Approximate values from a learned model for known or invented materials (not first-principles results)

- ordered Mg0.2Cd0.8O [R3m, No. 160], 300 K: ML-r2SCAN+rVV10 lattice thermal conductivity κ_l in the absence of isotopic disorder 7.9 W/mK
- Ca5Co2N6 [C2/c], temperature: 300: ML-r2SCAN average lattice thermal conductivity κ_L at room temperature without isotope scattering (Boltzmann transport equation, r2SCAN) 3.04 W/mK
- BaCaSn [Pnma, No. 62], 300 K: ML-r2SCAN lattice thermal conductivity κ_l in the absence of isotopic disorder 1.70 W/mK
- yttrium oxycyanamide [P-3m1, No. 164]: ML-r2SCAN average lattice thermal conductivity κ_L at room temperature without isotope scattering (Boltzmann transport equation, r2SCAN) 10.1 W/mK
- Fe2UO6 [P321], temperature: 300: ML-r2SCAN average lattice thermal conductivity κ_L at room temperature without isotope scattering (Boltzmann transport equation, r2SCAN) 4.3 W/mK
- CaMn2NiF10 [P-1, No. 2], 300 K: ML-r2SCAN+U+rVV10 lattice thermal conductivity κ_l in the absence of isotopic disorder 2.18 W/mK
- K2SrMgBi2 [P-4m2], at 300 K: ML-r2SCAN+rVV10 lattice thermal conductivity κ_l in the absence of isotopic disorder 1.40 W/mK
- MgGa2GeN4 [I-42m, No. 121]: ML-r2SCAN average lattice thermal conductivity κ_L at room temperature without isotope scattering (Boltzmann transport equation, r2SCAN) 101 W/mK